Surrogate-model predictions

{"formula": "α-quartz SiO2", "case": "interstitial Zr in charge state +4", "xc": "ML-estimated r2SCAN", "diffusion barrier [eV]": 0.95}
{"formula": "rhombohedral YOF", "case": "As in interstitial configuration in charge state +5", "xc": "ML-estimated r2SCAN", "migration barrier [eV]": 2.6}
{"formula": "MgO", "sg": "Fm-3m", "case": "Ag(i) in the +2 charge state, rock-salt", "xc": "ML-r2SCAN", "energy barrier for diffusion (excluding formation) [eV]": 0.96}
{"formula": "Ge", "sg": "Fd-3m", "case": "Hf interstitial [+4], diamond-cubic", "xc": "ML-HSE06", "long-range migration barrier [eV]": 1.49}
{"formula": "SiC", "sg": "F-43m", "case": "Ti_Si + V_Si complex carrying total charge -1, 3C", "xc": "surrogate r2SCAN", "migration energy [eV]": 4.12}
{"formula": "TiC", "case": "Te_Ti bound to a nearest-neighbour Ti vacancy, rock-salt", "xc": "estimated r2SCAN", "activation energy for migration [eV]": 5.41}
{"formula": "wurtzite GaN", "case": "substitutional Sr on the Ga sublattice diffusing with a Ga vacancy in the -4 charge state", "xc": "estimated r2SCAN", "energy barrier for diffusion (excluding formation) [eV]": 2.56}
{"formula": "zinc-blende BAs", "case": "interstitial Si in the 0 charge state", "xc": "ML-HSE06", "migration enthalpy [eV]": 1.21}
{"formula": "LiTaO3", "case": "diffusing Hf interstitials carrying total charge +4, rhombohedral", "xc": "ML-predicted r2SCAN", "migration energy [eV]": 3.47}
{"formula": "Si2N2O", "sg": "Cmc21", "case": "C on N moving with a neighbouring V_N in the 0 charge state, orthorhombic", "xc": "estimated r2SCAN", "diffusion barrier [eV]": 4.58}
{"formula": "diamond", "case": "mobile interstitial As carrying total charge -1", "xc": "surrogate r2SCAN", "kinetic barrier to long-range diffusion [eV]": 5}
{"formula": "HfO2", "sg": "P21/c", "case": "Fe(Hf) diffusing via V(Hf) with charge 0, monoclinic", "xc": "ML-r2SCAN", "diffusion barrier [eV]": 3}
{"formula": "Al2O3", "sg": "C2/m", "case": "Ta migration by the interstitial mechanism, θ-phase, charge +2", "xc": "surrogate r2SCAN", "hopping barrier for long-range diffusion [eV]": 1.4}
{"formula": "GaAs", "sg": "F-43m", "case": "I_As with a neighbouring V_As in charge state -3, zinc-blende", "xc": "estimated r2SCAN", "rate-limiting migration barrier [eV]": 3.27}
{"formula": "ZrO2", "sg": "P21/c", "case": "diffusing Sb interstitials with charge +3, monoclinic", "xc": "estimated r2SCAN", "migration energy [eV]": 2.41}
{"formula": "AlN", "sg": "P63mc", "case": "interstitial silver diffusion, wurtzite, charge +2", "xc": "ML-predicted HSE06", "migration enthalpy [eV]": 1.05}